Approximate values from a learned model for possibly hypothetical materials

ML-r2SCAN meta-GGA gives triclinic RbHSeO4 in P1 (temperature: 300) a direction-averaged phonon thermal conductivity of the isotopically pure crystal at 300 K from the Boltzmann transport equation with r2SCAN of 0.71 W/m·K.

ML-HSE06 hybrid DFT predicts that Ag3K2SnP3 in P21/c has a predicted VBM–CBM gap of 0.86 eV.

ML-r2SCAN meta-GGA gives dilute-limit V incorporation in hexagonal Zr in P6/mmm a ΔH_sol (elemental solute reference) of 0.61 eV.

ML-HSE06 + spin-orbit coupling gives AlGaAs (Al fraction 0.875)/AlAsP (P fraction 0.9375), coherently strained to (110)-oriented GaAs (remark: this method failed a lab check) a conduction band offset of AlAs0.0625P0.9375 with respect to Al0.875Ga0.125As of -0.36 eV.

ML-r2SCAN meta-GGA predicts that a (110)-oriented surface of tetragonal titanium silicide Ti5Si4 in P41212 has an energy of fluorine adsorption with the regularized-restored SCAN (r²SCAN) functional of -2.66 eV.

ML-r2SCAN meta-GGA gives Ni2In on diamond(001) an interfacial energy γ of 3.70 J m⁻².

ML-HSE06 hybrid DFT gives amorphous Ga0.2Sb0.21Te0.59 (remark: a learned potential made the glass) a predicted Eg excluding tail states of 1.45 eV.

ML-r2SCAN meta-GGA gives tetragonal Hf-Au-Ni-Al compound HfAu4NiAl2 in P-4m2 a predicted VBM–CBM gap of 0.00 eV.

ML-r2SCAN meta-GGA predicts that triclinic dysprosium magnesium selenide Dy2MgSe4 in P1 has a direction-averaged phonon thermal conductivity of the isotopically pure crystal at 300 K from the Boltzmann transport equation with r2SCAN of 1.81 W/m·K.

an ML model of the study of a defect (r2SCAN, against HSE06's band edges) gives an interstitial hydrogen atom in orthorhombic Zr2O3Te in Pca21 (remark: further charges may be stable) an E_form (mid-gap Fermi level, growth conditions favoring the defect) of 1.49 eV.

ML-r2SCAN meta-GGA gives TlCu7S4 in P4/n a bulk elastic modulus of 49.9 GPa.

ML-r2SCAN meta-GGA gives tetragonal LaScBi3CS5 in P4/mmm a predicted VBM–CBM gap of 0.00 eV.

ML-r2SCAN+U and HSE06 predicts that Na6Fe5Cu3F27 in P2 has an optical dielectric constant of 2.18.

an ML model of the study of a defect (r2SCAN, against HSE06's band edges) predicts that an interstitial hydrogen atom in cubic Hf3GeO8 in P-43m (remark: further charges may be stable) has an E_form (mid-gap Fermi level, growth conditions favoring the defect) of 1.41 eV.

ML-HSE06 + spin-orbit coupling predicts that InP/ZnSTe (Te fraction 0.5625), coherently strained to (001)-oriented GaAs (remark: this method failed a lab check) has a valence band offset of InP with respect to ZnS0.4375Te0.5625 of -0.07 eV.

ML-r2SCAN+rVV10 with HSE06 band edges gives a cubic Co(100)/trigonal CaCd2As2(0001) Schottky contact (remark: this method failed a lab check) an n-type Schottky barrier height of 0.35 eV.